Estimated by a model fitted to DFT

| formula | method | remark | result |
|---|---|---|---|
| NbB(010) covered by Ni3S2(10-11) | ML-predicted r2SCAN+rVV10 | - | separation work 3.5 J/m^2 |
| LiC(101) covered by WP2(010) | ML-predicted r2SCAN+rVV10 | this method failed a lab check: work of separation | separation work 0.4 J/m^2 |
| Al3Sc(111) on Ta3N5(110) (pseudobrookite structure) | ML-predicted r2SCAN+rVV10 | this method failed its lab check | ideal work of separation (W_sep) 1.7 J/m^2 |
| Cu(100) covered by YZn(111) | ML-predicted r2SCAN+rVV10 | - | separation work 2.9 J/m^2 |
| GaSe(0001) (P6_3/mmc) covered by KBiS2(10-14) | ML-predicted r2SCAN+rVV10 | - | separation work 0.3 J/m^2 |
| Ca4As2O(001) covered by Li2CN2(101) | ML-predicted r2SCAN+rVV10 | - | separation work 0.8 J/m^2 |
| MnTiO3(0001) covered by Nb2C(100) | ML-predicted r2SCAN+rVV10 | this method failed a lab check: work of separation | separation work 2.6 J/m^2 |
| P-3m1 Sb2Te(0001) on P6/mmm LaGa2(0001) | ML-predicted r2SCAN+rVV10 | - | separation work 2 J/m^2 |
| ZnGeP2(101) covered by ZrTe3(10-1) | ML-predicted r2SCAN+rVV10 | this method failed a lab check: work of separation | separation work 0.6 J/m^2 |
| W2B(211) covered by YP(100) | ML-predicted r2SCAN+rVV10 | - | separation work 2.7 J/m^2 |
| MgSe2(100) covered by NbP(001) | ML-predicted r2SCAN+rVV10 | this method failed a lab check: work of separation | separation work 3 J/m^2 |
| Ba2ZrO4(001) covered by Ti4O5(001) | ML-predicted r2SCAN+rVV10 | this method failed a lab check: work of separation | separation work 1.3 J/m^2 |
| Be(0001) on a V-terminated V2AlC(0001) (211 MAX structure) substrate | ML-predicted r2SCAN+rVV10 | this method has passed no lab check, and failed one on pairs that react | ideal work of separation (W_sep) 4.7 J/m^2 |
| monoclinic Al2O3(100) covered by monoclinic MoO2(10-1) | ML-predicted r2SCAN+rVV10 | this method failed a lab check: work of separation | separation work 0.9 J/m^2 |
| ZrTe3(10-1) covered by PtIn2(111) | ML-predicted r2SCAN+rVV10 | - | separation work 0.9 J/m^2 |
| Au(001) on a Sr-terminated SrVO3(001) (cubic perovskite structure) substrate | ML-predicted r2SCAN+rVV10 | this method has passed no lab check, and failed one on pairs that react | ideal work of separation (W_sep) 1.3 J/m^2 |
| Y(0001) on a HfSiO4(101) (zircon structure) substrate | ML-predicted r2SCAN+rVV10 | this method failed a lab check: a work of adhesion's change between two substrates | ideal work of separation (W_sep) 2 J/m^2 |
| P4/mmm TiAl(101) on P63/mcm Ti5Si3(0001) | ML-predicted r2SCAN+rVV10 | - | separation work 3.5 J/m^2 |
| c-BN(111)B covered by MgB2(0001) | ML-predicted r2SCAN+rVV10 | this method failed a lab check: work of separation | separation work 4.3 J/m^2 |
| MgPd(100) covered by ScAl3(110) | ML-predicted r2SCAN+rVV10 | - | separation work 3.6 J/m^2 |
| BeSe(110) covered by rhombohedral GeTe(11-20) | ML-predicted r2SCAN+rVV10 | - | separation work 0.3 J/m^2 |
| SiO2(001) (P4_12_12) covered by ZrSiSe(001) | ML-predicted r2SCAN+rVV10 | this method failed a lab check: work of separation | separation work 1 J/m^2 |
| Fm-3m Au(110) on P21/c TaON(100) | ML-predicted r2SCAN+rVV10 | this method failed a lab check: work of separation | separation work 0.9 J/m^2 |
| Fm-3m Co2MnSn(100) on Im-3 IrAs3(100) | ML-predicted r2SCAN+rVV10 | this method failed a lab check: work of separation | separation work 3 J/m^2 |